Estimates, from a fitted model

# ML-estimated highest phonon frequency [cm-1]; ML-estimated thermal conductivity κ [W/m·K]; ML-estimated mean atomic volume [Å³/atom]; ML-estimated Debye characteristic temperature [K]; ML-estimated rigidity modulus [GPa]
CuCePO = 427 2.90 15.93 337 54
La2SeBr2O = 429 1.78 25.4 213 25.5
SbTeBr [P3m1, #156] = 185 0.98 32.2 148 11.0
Na3Tl2Pb4Cl13 = 220 0.366 27.8 150 8.8
CsGeS2 = 429 1.02 31.4 154 8.4
HgCrO4 = 932 2.17 14.55 225 16.9
AgTa2BO7 = 1295 2.01 11.77 372 67
DyGeO = 490 9.7 17.71 310 51
Zn0.96Mn0.04O = 561 18.9 12.08 418 43.6
ClF3O4Sn3 [R3, #146] = 856 2.94 14.86 289 29.0
Pd2In3La9S20 = 388 1.00 23.9 265 26.6
Ti3Pr2Cs2O10 [I4/mmm, #139] = 833 1.37 14.31 396 57
Yb3Ge5 = 223 9.2 21.1 255 38.4
Zr4CoS8 = 369 1.53 20.0 341 41.2
Na2Ca2O3 = 476 5.3 14.15 552 49.4
CuLiC2 = 1973 9.3 14.85 353 23.5
CaMnF4 [P4/nmm] = 465 2.61 13.63 418 30.2
InLiCs2I6 = 221 0.355 42.2 110 6.1
F3P = 908 1.72 17.53 160 3.73
MgTmO3 = 653 5.1 11.26 506 88
V4Sb2Cu6O21 = 984 2.22 12.72 384 34.2
Cd0.9102Zn0.0792Bi0.0222Se0.9884 = 205 3.06 27.7 185 15.8
GaI4Cl3 = 368 0.85 37.3 113 4.76
As0.96P0.04 = 335 4.67 22.7 246 23.9
Ru4Sb12Yb = 243 1.96 23.1 256 50.1
ZrCsF5 = 620 1.16 17.58 211 12.4
Sr2Fe0.79Ni0.21TeO6 = 759 3.17 12.46 431 62
Bi2P3S6 = 616 0.95 24.3 179 12.7
Bi2SnO4 = 632 1.56 15.64 249 35.1
MgGaO4Al = 758 9.1 9.77 731 103
K3NaFe2O8 = 857 1.85 16.01 292 13.9
Fe4TiMgO8 [Cm, #8] = 710 4.11 10.80 548 59